Machine-learning estimates, not calculations

At the ML-estimated HSE level, Fe on Ga's site next to Fe on Ga's site in beta-Ga2O3 (C2/m) shows a binding energy of the complex (Fe<sub>Ga</sub><sup>-</sup> + Fe<sub>Ga</sub><sup>0</sup> → (Fe<sub>Ga</sub>-Fe<sub>Ga</sub>)<sup>-</sup>, > 0 is attractive) of 0.06 eV.